# Learned estimates of DFT results for possibly hypothetical materials

1. W3TiLi2S9 (P-1, triclinic): ML-r2SCAN+rVV10 (remark: without LO-TO splitting) top zone-centre optical mode 439 cm⁻¹
2. TbSeBr (Pmmn, orthorhombic): ML-r2SCAN electronic contribution to the dielectric constant from r2SCAN 4.75
3. hafnium diboride (0001) (P6/mmm)/carbon(111) (Fd-3m) interface: ML-r2SCAN+rVV10 with HSE06 band edges (remark: this method failed a lab check) electron injection barrier 4.32 eV
4. W5SrSi3 (P4/nmm, tetragonal): ML-r2SCAN ΔHf -0.18 eV/atom
5. Fddd Sc2S3(001) on Pnma PtSi(011): ML-r2SCAN+rVV10 (remark: this method failed a lab check) W_sep 1.13 J m-2
6. La3Mn3As4P2O24 (P-1), (001) surface, from the bulk band edges: ML-r2SCAN+U E_vac − E_VBM 7.41 eV
7. cobalt disilicide (110) (Fm-3m)/gallium oxide (01-12) (R-3c) interface: ML-r2SCAN+rVV10 with HSE06 band edges (remark: this method failed a lab check) electron injection barrier 0.78 eV
8. Al2Ir2Sr (P4/nmm, tetragonal), (102) facet: ML-r2SCAN WF 3.65 eV